Rough figures, taken from calculations and perturbed at random.

Method: approximate r²SCAN+rVV10; property: ideal work of separation (W_sep); structure: Ag(001) on Mo2C(111) (ζ-Fe2N structure); value: 2.6 J m-2.
When a B27-TiB(101)/trigonal hafnium disulfide (0001) stack (remark: this method failed a lab check: work of separation) is treated with approximate r²SCAN+rVV10, the separation work is 2.5 J m-2.
Question: For Al(001) on HfO2(100) (polar orthorhombic hafnia structure) (remark: this method failed its lab check), what is the ideal work of separation (W_sep) in approximate r²SCAN+rVV10? Answer: 1.1 J m-2.
The separation work obtained with approximate r²SCAN+rVV10 for a hexagonal palladium silicide (10-10)/zircon-type calcium chromate (100) stack (remark: this method failed a lab check: work of separation) is about 1.03 J m-2.
The separation work for a NaTl-type LiGa(111)/δ-Ni2Si(101) stack, according to approximate r²SCAN+rVV10, is 2.04 J m-2.
Using approximate r²SCAN+rVV10, we find that the separation work for a rhombohedral cadmium chloride (0001)/tetragonal calcium molybdate (112) stack is about 0.45 J m-2.
System: a bismuth(0001)/vanadium nitride (001) (rock salt structure) stack; functional: approximate r²SCAN+rVV10; ideal work of separation (W_sep): about 0.5 J m-2.
